Estimates, from a fitted model

For each compound: ML-estimated mean atomic volume [Å³]; ML-estimated thermal conductivity [W/(cm K)]; ML-estimated Young modulus [gigapascals]
Cs1 Dy1 Os1 S4 is 25.7, 0.0112, 50
As4 Ca3 H20 N2 O20 is 10.25, 0.0108, 41
Al3 Ca8 S26 Sr6 Ta3 is 23.5, 0.0088, 64
Bi1 Cs3 O3 is 27.5, 0.0062, 25
Rb3As5O9 is 19.83, 0.0161, 25
FeHgO2 is 13.74, 0.065, 80
Ga2 O8 Si1 Tb2 is 12.00, 0.0271, 180
Rb2Mg(H2Ta2O7)2·2H2O is 12.04, 0.0111, 66
Sr3Ga3Si2SbO14 is 13.17, 0.0164, 120
Ba1 H2 O6 P2 Pd6 is 13.63, 0.0340, 80
Al13 C4 is 13.65, 0.324, 180
GdRuC4 is 12.63, 0.144, 170
Al1 As4 Na1 O12 is 13.15, 0.0406, 80
V0.96Ag3P0.04O4 is 14.28, 0.0091, 35
Br5 Hg1 Rb3 is 37.0, 0.00486, 14
Na1 O5 Tl1 V1 is 13.97, 0.0187, 70
Ce1 Pt2 Si1 is 19.06, 0.104, 120
Cu1 Eu2 O5 Sr1 is 13.46, 0.0374, 140
F2 Fe2 O8 Pb1 Ta2 is 12.96, 0.0216, 140
Br6 Nd1 Y4 is 30.3, 0.0086, 42
CsCSO3F3 is 17.94, 0.0095, 12
F2 Na1 O8 Ti2 Y3 is 12.27, 0.0196, 180
P21/c H6BrCdC2NO is 11.57, 0.0095, 21
Br1 K3 O1 is 28.0, 0.0140, 33
ReI4 is 36.9, 0.0100, 20
Li1 Ru4 Si8 is 13.92, 0.154, 230
As2 Cs1 O6 is 16.01, 0.0273, 75
P21/c CoPH6C6N2O4 is 10.99, 0.0234, 25
Br3 F14 N3 P2 S4 is 18.09, 0.0101, 13
KSrCrF6 is 15.05, 0.0169, 57
Cd1 Pr1 Rb1 Se3 (Cmcm) is 30.9, 0.0094, 38
Bi1 I4 Sr1 is 42.8, 0.00401, 19